Estimated by a model fitted to DFT

α-Al2O3 (space group R-3c), As_Al-V_Al complex by ML-HSE06 => equilibrium binding energy at the conduction band's bottom -1.51 eV
beta-SiC, B on C's site next to Ba on Si's site by ML-predicted HSE06 => equilibrium binding energy at the valence band's top 2.07 eV
tetragonal rutile SnO2, first-neighbour pair formed by the In-on-Sn substitution and Ni occupying one Sn site by estimated HSE06 => energy lowering upon pairing, In_Sn(0) + Ni_Sn(0) → In_Sn–Ni_Sn(0) 0.6 eV
bulk 2H-MoS2, B substituting for Mo directly beside a single Fe atom replacing Mo by ML-estimated HSE06 => binding energy (positive if they attract) (B_Mo(-3) + Fe_Mo(0) → B_Mo–Fe_Mo(-3)) -0.16 eV
Si2N2O (space group Cmc21), single Ba atom replacing Si as a nearest neighbour of the Fe interstitial by ML-estimated HSE06 => binding energy with the Fermi level at mid-gap 2.37 eV
litharge-type SnO, K at a Sn site beside B substituting for Sn by ML-estimated HSE06 => neutral complex dissociation energy 1.2 eV
c-In2O3, complex of Ag at an In site and Al at an In site by ML-estimated HSE06 => pair binding energy at total charge -2 0.08 eV
monoclinic ZrO2, Li_i defect immediately neighbouring interstitial F by ML-HSE06 => binding energy evaluated at the host's own trapped hole's level 0.09 eV
Hf0.5Zr0.5O2 in hafnia's polar orthorhombic form, with Hf and Zr in alternate (001) planes, nearest-neighbor pair of a Hf atom at an interstitial site and Se replacing an O atom by ML-HSE06 => complex binding energy with E_F at the host's own trapped hole's level -2.92 eV
zinc-blende AlAs, complex of a vacancy on the As site and a F interstitial by ML-estimated HSE06 => binding energy (attraction positive) for v_As(+1) + F_i(-1) → v_As–F_i(0) 1.78 eV
zinc-blende GaAs, first-neighbour pair formed by one Zn atom in place of a host Ga atom and a single Hf atom replacing Ga by surrogate HSE06 => binding energy (positive if they attract) (between neutral defects) 1.67 eV
diamond cubic Si (space group Fd-3m), interstitial Cu next to interstitial vanadium (V, which isn't a vacancy) by ML-DFT-HSE06 => binding energy (positive if they attract) (Fermi level at mid-gap) 0.18 eV